Estimates for ideal, clean interfaces

cubic LuS(100)/rhombohedral PtTe(0001) junction / ML-predicted r2SCAN+rVV10 / work of separation per unit area 1.21 J m-2
Im-3m Li(100) on P4/mmm NbIr(101) / ML-predicted r2SCAN+rVV10 / work of separation per unit area 2.04 J m-2
hexagonal Pt2B(0001)/rhombohedral Ti5Al2C3(0001) junction / ML-predicted r2SCAN+rVV10 / work of separation per unit area 5.95 J m-2
CsCl-type VTc(111)/cubic GeTe(111) junction / ML-predicted r2SCAN+rVV10 (remark: this method failed a lab check: work of separation) / work of separation per unit area 3.33 J m-2
B2 PrCd(100)/face-centered cubic Au(100) junction / ML-predicted r2SCAN+rVV10 / work of separation per unit area 3.02 J m-2
tetragonal CoPt(100)/M-GdNbO4(010) junction / ML-predicted r2SCAN+rVV10 (remark: this method failed a lab check: work of separation) / work of separation per unit area 1.38 J m-2
trigonal MgBe2N2(0001)/corundum-type Mg4Nb2O9(0001) junction / ML-predicted r2SCAN+rVV10 / work of separation per unit area 1.55 J m-2
C49 ZrSi2(010)/cubic YIr2(100) junction / ML-predicted r2SCAN+rVV10 / work of separation per unit area 5 J m-2
Td-TaIrTe4(001)/hexagonal LaGa2(10-11) junction / ML-predicted r2SCAN+rVV10 / work of separation per unit area 0.78 J m-2
bcc Cr(110)/face-centered cubic Pd(111) junction / ML-predicted r2SCAN+rVV10 / work of separation per unit area 5.23 J m-2
cubic BaF2(111)/rhombohedral TlErS2(0001) junction / ML-predicted r2SCAN+rVV10 / work of separation per unit area 0.2 J m-2
rhombohedral CaCN2(01-12)/cubic K2Pt(110) junction / ML-predicted r2SCAN+rVV10 / work of separation per unit area 0.65 J m-2
hexagonal Ti(10-11)/tetragonal AlInP2(100) [zincblende (110)] junction / ML-predicted r2SCAN+rVV10 (remark: this method failed a lab check: work of separation) / work of separation per unit area 2.85 J m-2
body-centered cubic Nb(100)/tetragonal YPO4(110) junction / ML-predicted r2SCAN+rVV10 (remark: this method failed a lab check: work of separation) / work of separation per unit area 1.3 J m-2
sulvanite-type Cu3TaTe4(100)/rhombohedral KYS2(10-14) junction / ML-predicted r2SCAN+rVV10 / work of separation per unit area 0.69 J m-2
B1 KF(100)/rhombohedral KLaS2(0001) junction / ML-predicted r2SCAN+rVV10 / work of separation per unit area 0.27 J m-2